Machine-learning estimates, not calculations

formula & symmetry & case & theory & result \\
\hline
β-silicon nitride & P6$_{3}$/m & substitutional Ca impurity at the Si site neighboring a substitutional Sr impurity at the Si site & surrogate HSE06 & binding energy (positive if they attract) (between neutral defects) 2.11 eV \\
MgO & Fm-3m & N on O's site next to interstitial F & ML-estimated HSE06 & binding energy (positive if they attract) (N_O(+1) + F_i(0) → N_O–F_i(+1)) 1.98 eV \\
monoclinic zirconia & P2$_{1}$/c & substitutional Ge impurity at the Zr site neighboring interstitial vanadium & ML-estimated HSE06 & binding energy (positive if they attract) (Ge_Zr(-1) + vanadium_i(+1) → Ge_Zr–vanadium_i(0)) 1.58 eV \\
4H-SiC & P63mc & In on Si's site next to interstitial Be & ML-HSE06 & binding energy (positive if they attract) (In_Si(-1) + Be_i(0) → In_Si–Be_i(-1)) 0.24 eV \\
zinc-blende gallium arsenide & F$\bar{4}$3m & substitutional Hf impurity at the Ga site neighboring a substitutional Si impurity at the Ga site & surrogate HSE06 & binding energy (positive if they attract) (Hf_Ga(+1) + Si_Ga(+1) → Hf_Ga–Si_Ga(+2)) -0.27 eV \\
wurtzite gallium nitride & - & substitutional Sn impurity at the Ga site neighboring interstitial F & estimated HSE06 & binding energy (positive if they attract) (Sn_Ga(+1) + F_i(+1) → Sn_Ga–F_i(+2)) -0.59 eV \\
cubic diamond (carbon) & - & substitutional S neighboring interstitial F & surrogate HSE06 & binding energy (positive if they attract) (Fermi level at the valence band's top) 2.75 eV \\
HfZrO4 & Pc & Lu on Zr's site next to interstitial Mn, an ordered alloy & ML-predicted HSE06 & binding energy (positive if they attract) (Lu_Zr(-1) + Mn_i(+1) → Lu_Zr–Mn_i(0)) 0.37 eV \\
monoclinic HfO2 & P21/c & Li on Hf's site next to Si on Hf's site & estimated HSE06 & binding energy (positive if they attract) (between neutral defects) 1.25 eV \\
zinc-blende SiGe & F$\bar{4}$3m & substitutional Ag impurity at the Ge site neighboring interstitial O, chemically ordered alloy & ML-predicted HSE06 & binding energy (positive if they attract) (Ag_Ge(0) + O_i(0) → Ag_Ge–O_i(0)) 0.53 eV \\
α-Al2O3 & R-3c & Ca on Al's site next to interstitial N & estimated HSE06 & binding energy (positive if they attract) (Ca_Al(-1) + N_i(+1) → Ca_Al–N_i(0)) 0.98 eV \\
cubic cadmium telluride & - & substitutional Na impurity at the Cd site neighboring a substitutional Zr impurity at the Cd site & ML-estimated HSE06 & binding energy (positive if they attract) (between neutral defects) 1.94 eV \\